Estimates for ideal, clean interfaces

Within ML-estimated r2SCAN+rVV10, P6/mmm AlB2(0001) on P4/mmm TiAlN2(001) [rock salt (100)] is found to have a work of separation of 2.8 J/m². Within ML-estimated r2SCAN+rVV10, the rhombohedral AgInO$_2$(01-12)/monoclinic ScNbO$_4$(010) interface is found to have a work of separation of 0.93 J/m². Within ML-estimated r2SCAN+rVV10, TiAl(101) on top of Co-terminated CoSi(111) (remark: this method has passed no lab check, and failed one on pairs that react) is found to have a work of separation of 3.53 J/m². the orthorhombic PtSi(100)/B2 PrMg(110) interface was studied in ML-estimated r2SCAN+rVV10, where its work of separation equals 3.05 J/m². Within ML-estimated r2SCAN+rVV10, the tetragonal NbAs(101)/hexagonal NiAs(10-11) interface is found to have a work of separation of 3.01 J/m². Within ML-estimated r2SCAN+rVV10, I4/mmm Bi2O2Te(112) on P63mc InN(10-10) is found to have a work of separation of 1.48 J/m². Within ML-estimated r2SCAN+rVV10, Pm-3m FeNi3(100) on Fm-3m NbC(100) is found to have a work of separation of 3.45 J/m². Fm-3m Pd(110) on P-3m1 SnSe2(0001) was studied in ML-estimated r2SCAN+rVV10 (remark: this method failed a lab check: work of separation), where its work of separation equals 1.98 J/m².